Neural-network predictions for possibly hypothetical materials (not first-principles results).

Formula & Method & Remark & ΔEf [eV atom⁻¹] \\
\hline
melt-quenched amorphous Al₀.₉Ta₀.₁O₀.₇₆₇N₀.₅₅₅ & ML-r2SCAN+rVV10 & a learned potential made the glass & -2.37 \\
melt-quenched amorphous (SiO₂)₀.₆₆₇(SrO)₀.₂₇₅(B₂O₃)₀.₀₅₈ & ML-r2SCAN+rVV10 & a learned potential made the glass & -3.04 \\
amorphous Hf87Al9W4 oxide & ML-r2SCAN+rVV10 & a learned potential made the glass & -3.60 \\
melt-quenched amorphous (SnO₂)₀.₈₅₁(Ta₂O₅)₀.₁₄₉ & ML-r2SCAN+rVV10 & a learned potential made the glass & -2.09 \\
melt-quenched amorphous Al₇₃O₂₇ (2.115 g/cc) & ML-r2SCAN+rVV10 & a learned potential made the glass & -1.31 \\
melt-quenched amorphous Si₀.₈₇Ge₀.₁₃O₁.₃₃₃N₀.₄₄₄ & ML-r2SCAN+rVV10 & a learned potential made the glass & -2.26 \\
a-Co₅₆Fe₂₆Ta₇B₁₁ & ML-r2SCAN & a learned potential made the glass & 0.04 \\
a-Sn₈₈Zn₁₂ & ML-r2SCAN+rVV10 & a learned potential made the glass & 0.14 \\
amorphous Ta47Y30Bi23 oxide & ML-r2SCAN+rVV10 & a learned potential made the glass & -2.99 \\
a-Ni₇₂Fe₈B₂₀ & ML-r2SCAN & a learned potential made the glass & -0.05 \\
melt-quenched amorphous (ZrO₂)₀.₉₅₈(La₂O₃)₀.₀₄₂ & ML-r2SCAN+rVV10 & a learned potential made the glass & -3.69 \\
melt-quenched amorphous Bi₁₂Ta₁₀Ge₄₂Se₃₆ & ML-r2SCAN+rVV10 & a learned potential made the glass & -0.17 \\
amorphous Ge26Si41S33 & ML-r2SCAN+rVV10 & a learned potential made the glass & -0.14 \\
melt-quenched amorphous (CaO)₀.₇₆₅(Bi₂O₃)₀.₁₆₇(Al₂O₃)₀.₀₆₈ & ML-r2SCAN+rVV10 & a learned potential made the glass & -2.58 \\
melt-quenched amorphous (B₂O₃)₀.₆₂₅(Al₂O₃)₀.₁₆₁(SiO₂)₀.₂₁₄ & ML-r2SCAN+rVV10 & a learned potential made the glass & -2.68 \\
melt-quenched amorphous (SiO₂)₀.₆₁₇(MgO)₀.₃₁₉(Y₂O₃)₀.₀₆₄ & ML-r2SCAN+rVV10 & a learned potential made the glass & -3.10 \\